Li2ZrH3 (P4/mnc) by ML-DFT-PBEsol → estimated band gap 0.00 eV
K4Ba3Bi7O21 (R-3m, rhombohedral) by ML-r2SCAN+rVV10 → shear modulus 81 GPa
TiAu (Pmma, orthorhombic), (001) surface by ML-RPBE → adsorption energy of N by RPBE -1.32 eV
Hf3Zr3O2 (I4/mmm, tetragonal), neutral vacancy on the O sublattice (V_{O}), O-rich regime by ML-DFT-r2SCAN → formation energy 6.02 eV
titanium (P63/mmc, hexagonal), Ca at infinite dilution by ML-DFT-r2SCAN → heat of solution from its element 2.17 eV
amorphous Si66C34 at 2.487 g/cm³ by ML-DFT-r2SCAN (remark: a learned potential made the glass) → static dielectric constant 16.4
Zn(0001)/Sr-terminated SrHfO3(010) interface by ML-r2SCAN+rVV10 with HSE06 band edges → electron barrier 2.36 eV
Sr8Ni3O8 (C2/m) by ML-DFT-r2SCAN → plasma frequency 1.03 eV
Ba4Sc4Al3Si8Ru (Cmm2) by ML-DFT-r2SCAN → plasma frequency 1.92 eV
orthorhombic GeS(100)/cubic GaAs(110) heterojunction by ML-r2SCAN+rVV10 with HSE06 band edges → valence offset (film less substrate) -0.11 eV
BaFeV2O7 (P21/c, monoclinic), (001) surface, from the bulk band edges by ML-DFT-HSE06 → ionization potential 5.68 eV
InGaAs (In fraction 0.4375)/AlGaSb (Al fraction 0.1875), pseudomorphic on InP(001) by ML-HSE06 + SOC (remark: this method failed a lab check) → electron barrier from the first layer into the second 0.87 eV
amorphous Sr59P41 oxide by ML-r2SCAN with HSE06's shift (remark: a learned potential made the glass; this method failed a lab check) → estimated Tauc gap 6.05 eV
Mg3BN3 (P63/m) by ML-HSE06, on the structure from r2SCAN → electronic permittivity in HSE06 4.45
InSe(0001) (P-6m2)/monoclinic MgV2O6(001) heterojunction, lattice match 2 by ML-r2SCAN+rVV10 with HSE06 band edges → valence offset (film less substrate) 2.26 eV
Zn0.3125Cd0.6875Se/In0.125Al0.875As on GaP(110) by ML-HSE06 + SOC (remark: this method failed a lab check) → hole barrier from the first layer into the second -0.36 eV